Approximate values from a learned model for real and hypothetical materials (not first-principles results)

crystal & space group & theory & conduction band spin splitting parameter α$_{c}$ [eV Å] \\
\hline
Si$_{2}$Ge$_{4}$Te$_{9}$O$_{3}$ & P2$_{1}$ & ML-r2SCAN+SOC & 0.3357 \\
YCu2ScO4 & R-3m & ML-r2SCAN+SOC & 0.0000 \\
Cu$_{2}$ZnSiTe$_{2}$Se$_{2}$ & Fmm2 & ML-r2SCAN+SOC & 0.4996 \\
K$_{3}$NaW$_{2}$O$_{8}$ & P$\bar{3}$m1 & ML-r2SCAN+SOC & 0.0000 \\
Cs$_{2}$InSb$_{2}$ & Pnma & ML-r2SCAN+SOC & 0.0000 \\
Sr$_{5}$H$_{4}$ClN$_{3}$O$_{2}$ & Pnma & ML-r2SCAN+SOC & 0.0000 \\
K$_{6}$InAs$_{3}$ & P2$_{1}$/m & ML-r2SCAN+SOC & 0.0000 \\
NaAlVO$_{4}$F & C2/c & ML-r2SCAN+SOC & 0.0000 \\
Ra$_{2}$Zr$_{7}$O$_{16}$ & R$\bar{3}$ & ML-r2SCAN+SOC & 0.0000 \\
Na$_{3}$LaY$_{2}$Se$_{6}$ & C2/m & ML-r2SCAN+SOC & 0.0000 \\
Mg$_{14}$H$_{10}$BrNO$_{6}$ & P$\bar{1}$ & ML-r2SCAN+SOC & 0.0000 \\
ScI2Br & Cmcm & ML-r2SCAN+SOC & 0.0000 \\
KLuBeS$_{3}$ & Cmcm & ML-r2SCAN+SOC & 0.0000 \\
ordered HgTe$_{3.75}$S$_{1.25}$ & I2$_{1}$2$_{1}$2$_{1}$ & ML-r2SCAN+SOC & 0.4212 \\
LiBiNiF6 & P-31c & ML-r2SCAN+SOC & 0.0000 \\
AgSrF$_{3}$ & R3c & ML-r2SCAN+SOC & 0.0473 \\